Properties predicted by machine learning (not simulated directly).

Calculations on Au4 Ca3 Fe2 Pt2 in No. 12 with ML-r2SCAN meta-GGA yield a states at Fermi level with spin-orbit coupling of 0.42 per eV per atom.
Calculations on Ga1 Mg1 Ni1 Sr1 in No. 160 with ML-r2SCAN meta-GGA yield a reflectance (550 nm) of 54 %.
With ML-r2SCAN meta-GGA, we obtain for Bi2 Ca1 Rh1 in No. 129 a cohesive energy of 3.6 eV/atom.
With ML-r2SCAN meta-GGA, we obtain for ordered Gd3W0.5Mo0.5 in No. 38 a reflectance (633 nm) of 52 %.
With ML-r2SCAN meta-GGA, we obtain for Lu1 O12 Y7 in No. 24 a strongest infrared line of 335 cm-1.
Calculations on Al1 As1 S1 Si1 in No. 156 with ML-r²SCAN+rVV10 shifted to the HSE06 gap yield a refractive index at 589 nm (across c) of 3.1.
With ML-r²SCAN shifted to the HSE06 gap, we obtain for Ge2 S7 Sr3 in No. 55 a birefringence at 589 nm of 0.04.
Calculations on In4 Ir1 Ta1 in No. 63 with ML-r2SCAN meta-GGA yield a daylight through a 10 nm film of 19 %.
Calculations on CsGdZnSe3 in Cmcm with ML-r²SCAN with spin–orbit coupling yield a conduction spin splitting coefficient α of 0.000 eV Å.
With ML-r²SCAN+rVV10 shifted to the HSE06 gap, we obtain for TlRbC2Br8 in P-3 a Abbe number of 19.
With ML-r2SCAN meta-GGA, we obtain for As1 F1 O4 Ti1 in No. 62 a zero point energy of 75 meV/atom.
Calculations on Rh15 Ti4 Y3 Zr8 in No. 12 with ML-r2SCAN meta-GGA yield a wavelength (dip in reflectance) of 458 nm.
Calculations on Cu4 Nd4 O4 S1 Se3 in No. 99 with ML-r2SCAN meta-GGA yield an ionic permittivity of 12.
Calculations on Ag1 Cr2 Y1 Zr4 in No. 13 with ML-r2SCAN meta-GGA yield a cohesive energy of 4.6 eV/atom.
With ML-r2SCAN meta-GGA, we obtain for Co6 Fe3 Na3 Si5 in No. 3 a reflectance (633 nm) of 51 %.
Calculations on Ge1 Sc5 Te4 in No. 87 with ML-r²SCAN+rVV10 yield a hydrostatic bulk modulus of 68 GPa.
Calculations on Ag1 Br5 Mn2 in No. 15 with ML-r²SCAN+rVV10 yield a hole mass (along c) of 2.1 m_e.
With ML-r²SCAN+rVV10, we obtain for As6 Ga2 Ge1 K8 Se24 Si3 in No. 15 (T/K = 300) a frequency below which heat is carried (90%) of 81 cm-1.
Calculations on Ce1 Ir2 Sn1 in No. 141 with ML-r2SCAN meta-GGA yield a Young's modulus of 137 GPa.
Calculations on La1 Ni4 Pt1 in No. 216 with ML-r2SCAN meta-GGA yield a permittivity at 633 nm (ε1) of -4.
Calculations on ordered SiGa0.5Al0.5 in No. 15 with ML-r2SCAN meta-GGA yield an absorption of a small sphere in water (700 to 1350 nm) of 2.7 μm²/μm³.
With ML-r²SCAN+rVV10, we obtain for NiAl(110) on Sr-ended SrZrO3(101) (orthorhombic perovskite structure) (remark: this method failed a lab check) a work of adhesion (at most twice the metal's surface energy) of 1.2 J/m².
With ML-r2SCAN meta-GGA, we obtain for Ag4 Au1 Pd5 in No. 123 a rms Fermi velocity of 7.7 ×10⁵ m/s.
Calculations on Ag4 Ba1 Mg2 Zr1 in No. 166 with ML-r2SCAN meta-GGA yield an interband ε2 (2 eV) of 14.